Estimates from a network trained on simulations (not first-principles results).

Mg2TiMn3Zn6Ir11 (space group Cm) was studied in ML-DFT-r2SCAN, where its plasma frequency equals 2.99 eV.
Within ML-DFT-r2SCAN, AlFeAgSe4 (space group P-3m1) is found to have a plasma frequency of 2.21 eV.
V3CoMn (space group Cmcm) was studied in ML-DFT-r2SCAN, where its plasma frequency equals 3.04 eV.
Cr2PdTe4 (space group Fd-3m) was studied in ML-r2SCAN+rVV10, where its plasma frequency equals 2.85 eV.
Within ML-DFT-r2SCAN, BaLaAu (space group P21/c) is found to have a plasma frequency of 1.84 eV.
Within ML-DFT-r2SCAN, LaYMg14 (space group Amm2) is found to have a plasma frequency of 3.45 eV.
Ba2Zn6BAs (space group R-3m) was studied in ML-DFT-r2SCAN, where its plasma frequency equals 2.62 eV.
Within ML-DFT-r2SCAN, ZrTi12Ga15Ni27O3 (space group P3m1) is found to have a plasma frequency of 1.85 eV.
Within ML-DFT-r2SCAN, NiTi5Zn (space group Cm) is found to have a plasma frequency of 1.89 eV.
ScMnCoSi2 (space group I-4m2) was studied in ML-DFT-r2SCAN, where its plasma frequency equals 3.45 eV.
Within ML-DFT-r2SCAN, Ba2GaRh (space group P21/m) is found to have a plasma frequency of 2.35 eV.
LaSc2In3 (space group P4/mmm) was studied in ML-DFT-r2SCAN, where its plasma energy in r2SCAN equals 3.18 eV.
Within ML-DFT-r2SCAN, Pt6Sn2Se (space group P-62m) is found to have a plasma frequency of 3.68 eV.
ScMnAs2 (space group P4/nmm) was studied in ML-DFT-r2SCAN, where its plasma frequency equals 3.70 eV.
RuAlIn4 (space group I4/mcm) was studied in ML-DFT-r2SCAN, where its plasma frequency equals 3.72 eV.
Within ML-DFT-r2SCAN, Mn2Ge2Sb4Ru5Rh5 (space group R-3) is found to have a plasma frequency of 2.87 eV.